Estimates for ideal, clean interfaces

Calculations on Fd-3m SrPd2(100) on I41/a SrWO4(001) with surrogate r2SCAN+rVV10 (remark: this method failed a lab check: work of separation) yield a work of separation of 1.03 J/m².
Calculations on Sb₂Te (0001)/MoB₂ (101̄4) with surrogate r2SCAN+rVV10 yield a work of separation of 1.2 J/m².
Calculations on Fm-3m Ir(110) on Pm-3m Sr3BiN(110) with surrogate r2SCAN+rVV10 (remark: this method failed a lab check: work of separation) yield a work of separation of 1.96 J/m².
Calculations on C2/m Nb6C5(11-1) on P4/mmm CoPt(001) with surrogate r2SCAN+rVV10 yield a work of separation of 3.97 J/m².
Calculations on Nd₂O₂Se (0001)/KMgF₃ (100) with surrogate r2SCAN+rVV10 yield a work of separation of 0.77 J/m².
With surrogate r2SCAN+rVV10, we obtain for Fm-3m Co2MnGe(100) on P42/mnm TiO2(100) (remark: this method failed a lab check: work of separation) a work of separation of 1.44 J/m².
Calculations on SnS₂ (0001)/ZnWO₄ (110) with surrogate r2SCAN+rVV10 yield a work of separation of 0.22 J/m².
Calculations on Ca₃GeO (110)/Ca₂SnO₄ (010) with surrogate r2SCAN+rVV10 yield a work of separation of 1.96 J/m².
Calculations on V₆C₅ (0001)/SrCO₃ (100) with surrogate r2SCAN+rVV10 (remark: this method failed a lab check: work of separation) yield a work of separation of 1.08 J/m².
Calculations on B₆As (0001)/hexagonal GaN (0001)B with surrogate r2SCAN+rVV10 yield a work of separation of 4.16 J/m².
With surrogate r2SCAN+rVV10, we obtain for GaSb (110)/InNbO₄ (110) a work of separation of 0.78 J/m².
With surrogate r2SCAN+rVV10, we obtain for Al (100)/IrSi (011) a work of separation of 2.64 J/m².
Calculations on I4/mmm TaNi2(112) on Fm-3m Ag(111) with surrogate r2SCAN+rVV10 yield a work of separation of 2.61 J/m².
With surrogate r2SCAN+rVV10, we obtain for YSi (010)/Y₅Ge₃ (101̄0) a work of separation of 1.85 J/m².
With surrogate r2SCAN+rVV10, we obtain for Pm-3m Ti3InN(100) on R-3m KDyS2(0001) (remark: this method failed a lab check: work of separation) a work of separation of 0.34 J/m².
With surrogate r2SCAN+rVV10, we obtain for P-3m1 Nd2O2Se(0001) on R-3c Al2O3(0001) a work of separation of 1.82 J/m².